The numbers that follow are not calculations or measurements: all are machine-learned estimates of what the specified method would give. Some random noise has been added.

Result for substitutional Si on the O site next to Se on the O sublattice in bixbyite Sc2O3, estimated HSE06 level, defect-pair binding energy (all species neutral, positive for attraction): about -0.3 eV.
The interstitial-to-cluster binding energy for the complex formed when the Na interstitial joins a vacancy decorated with three Al on adjacent substitutional sites in germanium (remark: all defects neutral), according to estimated HSE06, is about 0.90 eV.
Evaluating the pair stabilization energy (energy saved by combining two neutral defects into a neutral complex) for the first-neighbour pair formed by one vanadium atom adsorbed on the sheet and an adsorbed Co atom in monolayer MoS2 with estimated HSE06 gives 2.97 eV.
Question: For a film of Ru(0001) on litharge-type PbO(001) with N at 6.3 atoms per nm² at the interface (remark: this method failed a lab check: a work of adhesion's change between two substrates), what is the relaxed work of adhesion in estimated r2SCAN+rVV10? Answer: 0.8 J/m2.
The estimated r2SCAN value of the segregation energy for the Pd_i defect at the boundary between Ge(001) and a film of Ta (remark: an idealized interface) is -2.6 eV.
For the Ta interstitial placed at the Pd2Ge-on-Si(111) interface (remark: an idealized interface), estimated r2SCAN gives the segregation energy per dopant atom as -1.4 eV.
The neutral-state binding energy that estimated HSE06 assigns to the nearest-neighbour configuration of La on a host lattice site and the Al-on-Si substitution in Si is 1.13 eV.
For the neutral-state binding energy for Cl at an interstitial site immediately neighbouring substitutional Cl on the O site in SnO2, the estimated HSE06 value is 1.63 eV.
The entry for one Mg atom in place of a host Si atom at the ScNiGa2 (relaxed from COD 1522446)/Si(001) interface (remark: an idealized interface) records the estimated r2SCAN segregation energy (final minus initial energy as the dopant leaves the semiconductor interior for the best interface site) as about -3.28 eV.
According to estimated r2SCAN, the relaxed film-substrate work of separation for Au(001) on TaB(101) (CrB structure) with an amount of C equivalent to 0.22 ML trapped beneath the film (remark: not checked against measurements) equals about 2.1 J/m².
Note that the estimated r2SCAN interfacial segregation energy (energy at the preferred interface site, taking the semiconductor interior as zero) for Nb at an interstitial site at the amorphous Sc0.9Al0.1O1.5/Si(001) interface (remark: an idealized interface; a learned potential made the glass) is 0.0 eV.
The predicted relaxed adhesion energy (work per area to split the interface, minimized over which surface keeps the impurity) for a film of Re(0001) on Ta-ended Ta2B(001) (CuAl2 structure) with S at a coverage of 1/3 ML at the interface (remark: this method has passed no lab check, and failed one on pairs that react), using estimated r2SCAN+rVV10, is 2.9 J/m2.
As for the first-neighbour pair formed by the Mn-on-Si substitution and Cu substituting for Si in Si, the pair binding energy (neutral charge states, negative if unbound) with estimated HSE06 comes out at about 0.9 eV.
Density functional theory with estimated r2SCAN puts the work of separation after relaxation for Al(111) on MoO2(010) (tugarinovite structure) with 6.2e14 atoms/cm² of P between them (remark: not checked against measurements) at about 1.3 J/m².
Evaluating the complex binding energy (sum of the two neutral formation energies minus that of the neutral pair) for substitutional Se on the C site in the first coordination shell of a single Cr interstitial in 4H-SiC with estimated HSE06 gives 0.9 eV.
